{"formula": "BiInO3/PbSn0.5Ti0.5O3, (001) orientation, at the in-plane lattice constant of SrTiO3", "xc": "an ML model of a dielectric-dependent hybrid + spin-orbit coupling", "remark": "this method failed a lab check", "valence band offset of BiInO3 with respect to PbSn0.5Ti0.5O3 [eV]": 0.00}
{"formula": "β-In0.25Ga1.75O3/β-Al1.25In0.5Ga0.25O3, (001) orientation, at the in-plane lattice constant of β-Ga2O3", "xc": "an ML model of a dielectric-dependent hybrid + spin-orbit coupling", "remark": "this method failed a lab check", "valence band offset of β-In0.25Ga1.75O3 with respect to β-Al1.25In0.5Ga0.25O3 [eV]": 0.13}
{"formula": "β-Al0.75Ga1.25O3/β-Al1.25In0.25Ga0.5O3, (010) orientation, at the in-plane lattice constant of β-Al0.25In0.25Ga1.5O3", "xc": "an ML model of a dielectric-dependent hybrid + spin-orbit coupling", "remark": "this method failed a lab check", "valence band offset of β-Al0.75Ga1.25O3 with respect to β-Al1.25In0.25Ga0.5O3 [eV]": 0.17}
{"formula": "BaHf0.75Ge0.25O3/La0.5Bi0.5ScO3 on KTa0.75Sb0.25O3(001)", "xc": "an ML model of a dielectric-dependent hybrid + spin-orbit coupling", "remark": "this method failed a lab check", "valence band offset of BaHf0.75Ge0.25O3 with respect to La0.5Bi0.5ScO3 [eV]": -1.27}
{"formula": "BaTiO3/Sr0.5Ca0.5SnO3, (001) orientation, at the in-plane lattice constant of La0.5Bi0.5ScO3", "xc": "an ML model of a dielectric-dependent hybrid + spin-orbit coupling", "remark": "this method failed a lab check", "valence band offset of BaTiO3 with respect to Sr0.5Ca0.5SnO3 [eV]": 1.03}
{"formula": "BiLuO3/La0.5Bi0.5In0.5Y0.5O3, (001) orientation, at the in-plane lattice constant of Ba0.5Pb0.5ZrO3", "xc": "an ML model of a dielectric-dependent hybrid + spin-orbit coupling", "remark": "this method failed a lab check", "valence band offset of BiLuO3 with respect to La0.5Bi0.5In0.5Y0.5O3 [eV]": 0.26}
{"formula": "β-In0.25Ga1.75O3/β-Al1.25In0.5Ga0.25O3, (010) orientation, at the in-plane lattice constant of β-Al0.25Ga1.75O3", "xc": "an ML model of a dielectric-dependent hybrid + spin-orbit coupling", "remark": "this method failed a lab check", "valence band offset of β-In0.25Ga1.75O3 with respect to β-Al1.25In0.5Ga0.25O3 [eV]": 0.11}
{"formula": "Sr0.5Ca0.5Zr0.25Ti0.75O3/KTa0.5Sb0.5O3, (001) orientation, at the in-plane lattice constant of SrZrO3", "xc": "an ML model of a dielectric-dependent hybrid + spin-orbit coupling", "remark": "this method failed a lab check", "valence band offset of Sr0.5Ca0.5Zr0.25Ti0.75O3 with respect to KTa0.5Sb0.5O3 [eV]": 0.47}
{"formula": "KTa0.25Nb0.75O3/CaHfO3, (001) orientation, at the in-plane lattice constant of PbHf0.75Ti0.25O3", "xc": "an ML model of a dielectric-dependent hybrid + spin-orbit coupling", "remark": "this method failed a lab check", "valence band offset of KTa0.25Nb0.75O3 with respect to CaHfO3 [eV]": 0.57}
{"formula": "BaTiO3/SrZr0.75Hf0.25O3, (001) orientation, at the in-plane lattice constant of Ba0.5Sr0.5TiO3", "xc": "an ML model of a dielectric-dependent hybrid + spin-orbit coupling", "remark": "this method failed a lab check", "valence band offset of BaTiO3 with respect to SrZr0.75Hf0.25O3 [eV]": 0.85}
{"formula": "KTaO3/PbZrO3, (001) orientation, at the in-plane lattice constant of BaSnO3", "xc": "an ML model of a dielectric-dependent hybrid + spin-orbit coupling", "remark": "this method failed a lab check", "valence band offset of KTaO3 with respect to PbZrO3 [eV]": -0.67}
{"formula": "NaSbO3/CaHfO3, (001) orientation, at the in-plane lattice constant of SrTiO3", "xc": "an ML model of a dielectric-dependent hybrid + spin-orbit coupling", "remark": "this method failed a lab check", "valence band offset of NaSbO3 with respect to CaHfO3 [eV]": -0.59}
{"formula": "AgTa0.75Nb0.25O3/KNbO3 on PrScO3(001)", "xc": "an ML model of a dielectric-dependent hybrid + spin-orbit coupling", "remark": "this method failed a lab check", "valence band offset of AgTa0.75Nb0.25O3 with respect to KNbO3 [eV]": 0.42}
{"formula": "β-Al1.5Ga0.5O3/β-In0.25Ga1.75O3, (−201) orientation, at the in-plane lattice constant of β-Al0.75In0.5Ga0.75O3", "xc": "an ML model of a dielectric-dependent hybrid + spin-orbit coupling", "remark": "this method failed a lab check", "valence band offset of β-Al1.5Ga0.5O3 with respect to β-In0.25Ga1.75O3 [eV]": -0.40}
{"formula": "LaGaO3/CaSnO3, (001) orientation, at the in-plane lattice constant of La0.5Y0.5AlO3", "xc": "an ML model of a dielectric-dependent hybrid + spin-orbit coupling", "remark": "this method failed a lab check", "valence band offset of LaGaO3 with respect to CaSnO3 [eV]": 0.66}
{"formula": "SrTiO3/LaGa0.5In0.5O3, (001) orientation, at the in-plane lattice constant of SrTiO3", "xc": "an ML model of a dielectric-dependent hybrid + spin-orbit coupling", "remark": "this method failed a lab check", "valence band offset of SrTiO3 with respect to LaGa0.5In0.5O3 [eV]": 0.34}
{"formula": "KNbO3/K0.5Ag0.5NbO3, (001) orientation, at the in-plane lattice constant of K0.5Na0.5Ta0.25Nb0.75O3", "xc": "an ML model of a dielectric-dependent hybrid + spin-orbit coupling", "remark": "this method failed a lab check", "valence band offset of KNbO3 with respect to K0.5Ag0.5NbO3 [eV]": -0.36}
{"formula": "β-Al0.75In0.5Ga0.75O3/β-Al0.25In0.25Ga1.5O3, (010) orientation, at the in-plane lattice constant of β-Al0.5Ga1.5O3", "xc": "an ML model of a dielectric-dependent hybrid + spin-orbit coupling", "remark": "this method failed a lab check", "valence band offset of β-Al0.75In0.5Ga0.75O3 with respect to β-Al0.25In0.25Ga1.5O3 [eV]": 0.06}
{"formula": "LaGa0.5Sc0.5O3/SrZr0.75Ti0.25O3 on LaGa0.5Sc0.5O3(001)", "xc": "an ML model of a dielectric-dependent hybrid + spin-orbit coupling", "remark": "this method failed a lab check", "valence band offset of LaGa0.5Sc0.5O3 with respect to SrZr0.75Ti0.25O3 [eV]": 0.29}
{"formula": "Ba0.5Sr0.5TiO3/PbTiO3, (001) orientation, at the in-plane lattice constant of SrSnO3", "xc": "an ML model of a dielectric-dependent hybrid + spin-orbit coupling", "remark": "this method failed a lab check", "valence band offset of Ba0.5Sr0.5TiO3 with respect to PbTiO3 [eV]": -0.78}
{"formula": "PbSnO3/CaGeO3, (001) orientation, at the in-plane lattice constant of LaInO3", "xc": "an ML model of a dielectric-dependent hybrid + spin-orbit coupling", "remark": "this method failed a lab check", "valence band offset of PbSnO3 with respect to CaGeO3 [eV]": 0.49}
{"formula": "LaScO3/NaNbO3, (001) orientation, at the in-plane lattice constant of SrHfO3", "xc": "an ML model of a dielectric-dependent hybrid + spin-orbit coupling", "remark": "this method failed a lab check", "valence band offset of LaScO3 with respect to NaNbO3 [eV]": -0.33}
{"formula": "K0.5Na0.5TaO3/YAl0.5Lu0.5O3, (001) orientation, at the in-plane lattice constant of SrTiO3", "xc": "an ML model of a dielectric-dependent hybrid + spin-orbit coupling", "remark": "this method failed a lab check", "valence band offset of K0.5Na0.5TaO3 with respect to YAl0.5Lu0.5O3 [eV]": -0.35}
{"formula": "BaZr0.25Ge0.75O3/SrZr0.5Sn0.5O3, (001) orientation, at the in-plane lattice constant of SrTiO3", "xc": "an ML model of a dielectric-dependent hybrid + spin-orbit coupling", "remark": "this method failed a lab check", "valence band offset of BaZr0.25Ge0.75O3 with respect to SrZr0.5Sn0.5O3 [eV]": 0.60}